Surrogate-model predictions

We ran estimated HSE06 on Be on Ga's site next to interstitial Na in β-Ga2O3 (C2/m) (remark: shallow levels aren't counted) and found that its donor ionization energy (+1/0) is 3.57 eV.
When the Cl-F pair (Cl_i–F_i) in gallium mononitride is calculated with estimated HSE06 (remark: shallow levels aren't counted), the donor ionization energy (+1/0) is 2.76 eV.
We ran surrogate HSE06 on a vacancy of Al next to interstitial Ni in wurtzite AlN (P63mc) (remark: shallow levels aren't counted) and found that its donor ionization energy (+1/0) is 4.17 eV.
When Al on Si's site next to interstitial vanadium (V, which isn't a vacancy) in zinc-blende SiGe (F-43m) (an ordered alloy) is calculated with ML-predicted HSE06 (remark: shallow levels aren't counted), the donor ionization energy (+1/0) is 0.5 eV.
When the B-La pair (B_Si–La_Si) in disilicon dinitride oxide (Cmc2_1, orthorhombic) is calculated with ML-HSE06 (remark: shallow levels aren't counted), the charge-state transition level (0/-1) under the CBM is 4.96 eV.
We ran estimated HSE06 on the Mg-vacancy pair (Mg_Zr–V_Zr) in hafnium zirconate (Pc, monoclinic) (alloy with ordered site occupancy) (remark: shallow levels aren't counted) and found that its charge-state transition level (-3/-4) under the CBM is 3.49 eV.
When the Al-Ga pair (Al_Si–Ga_O) in α-quartz silicon(IV) oxide (P3_221, trigonal) is calculated with ML-estimated HSE06 (remark: shallow levels aren't counted), the charge-state transition level (+3/+2) under the CBM is 6.74 eV.
When the Sn-vacancy pair (Sn_Cd–V_Te) in cadmium(II) telluride is calculated with ML-predicted HSE06 (remark: shallow levels aren't counted), the charge-state transition level (+2/0) under the CBM is 0.5 eV.
When the C-Ni pair (C_B–Ni_i) in h-boron nitride (P6_3/mmc, hexagonal) is calculated with estimated HSE06 (remark: shallow levels aren't counted), the charge-state transition level (0/-1) under the CBM is 1.47 eV.
When the Mg-Co pair (Mg_Hf–Co_i) in monoclinic hafnium(IV) oxide (P2_1/c, monoclinic) is calculated with ML-predicted HSE06 (remark: shallow levels aren't counted), the charge-state transition level (-2/-3) under the CBM is 0.14 eV.
We ran surrogate HSE06 on Mg on Ge's site next to interstitial Ni in diamond-cubic Ge (Fd-3m) (remark: shallow levels aren't counted) and found that its charge-state transition level (-1/-2) under the CBM is 0.21 eV.
We ran ML-predicted HSE06 on Fe on Sn's site next to a vacancy of Sn in rutile SnO2 (P42/mnm) (remark: shallow levels aren't counted) and found that its charge-state transition level (0/-1) under the CBM is 0.98 eV.